Crystal; Space group; Theory; WF [eV]
La2Y3Bi3(011) surface; Pmmm, #47; ML-r²SCAN+rVV10; 3.12
LuB2C(021) surface; Pbam, #55; ML-r2SCAN; 3.30
Hf2Pd4Pt9(101) surface; Cmmm, #65; ML-r2SCAN; 4.94
GdMg2Au2(141) surface; Imm2, #44; ML-r2SCAN; 3.55